Output of a DFT surrogate for possibly hypothetical materials (not first-principles results).

When tetragonal Ba4SbAsO (space group I4mm, No. 107) is calculated with ML-r²SCAN + spin-orbit coupling, the r2SCAN band gap with spin-orbit coupling is 0.78 eV.